ML-r²SCAN gives the (11-20) surface of Co5 In2 Pd1 Y4 in R3m an E_vac − E_F of 3.54 eV. ML-r²SCAN gives Br1 Cl1 Lu2 O8 S1 Se1 in P-1 (calculated at 300 K) a lattice thermal conductivity κ_l in the absence of isotopic disorder of 1.38 W/mK. ML-r²SCAN+rVV10 with HSE06 band edges gives Zn(0001) on LaOBr(001) (matlockite structure) an n-SBH of 1.53 eV. ML-r²SCAN with HSE06 band edges gives a nickel monophosphide/gallium phosphide (001) Schottky contact (remark: this method failed a lab check) an n-SBH of 1.29 eV. ML-r²SCAN predicts that the (10-11) surface of O8 Sr3 Ta2 in P-62c (from the bulk band edges) has an E_vac − E_VBM of 5.26 eV. ML-r²SCAN+rVV10 predicts that the C-terminated molybdenum monocarbide (0001)/iron (110) interface (remark: this method failed a lab check) has a work of interfacial separation per unit area of 6.43 J/m^2. ML-r²SCAN+rVV10 gives Al2 Ba1 O4 in Cccm (remark: without LO-TO splitting) a top zone-centre optical mode of 912 1/cm. ML-r²SCAN predicts that a dilute Ni solute in Sn in I4_1/amd has a solution energy relative to the elemental solute of 0.56 eV. ML-r²SCAN gives Er4 Ge6 Rh7 in Im-3m a room-temperature resistivity of 44.7 μΩ·cm. ML-r²SCAN+rVV10 gives Cl1 H10 N1 O3 S1 Si13 in P-1 a formation energy per atom of -0.49 eV per atom. ML-r²SCAN+rVV10 with HSE06 band edges gives the antimony (01-12)/1L α-In2Se3 (tetrahedral indium down) junction (remark: this method failed a lab check) an n-SBH of 0.35 eV. an ML model of a dielectric-dependent hybrid+SOC gives the interface of β-Al0.25In0.25Ga1.5O3 with β-AlGaO3 (substrate: β-Al0.5Ga1.5O3(010)) (remark: this method failed a lab check) a valence band step from β-AlGaO3 to β-Al0.25In0.25Ga1.5O3 of 0.04 eV. ML-HSE predicts that Bi1 In3 Te1 in P3m1 has a predicted bandgap energy of 0.00 eV. ML-r²SCAN gives a neutral Rh vacancy in Rh3Sn7 in Im-3m (Rh-rich) a defect formation energy of 2.45 eV. ML-r²SCAN with hybrid band edges predicts that the Ho0.6Si0.4O2.3–gallium nitride interface (remark: a learned potential made the glass; this method failed a lab check; 4f levels left out) has a conduction band offset (Ho0.6Si0.4O2.3 relative to GaN) of 2.73 eV. ML-r²SCAN predicts that a PdSn/AlGaN2 (0001) Schottky contact has an interface energy per unit area of 1.70 J/m^2.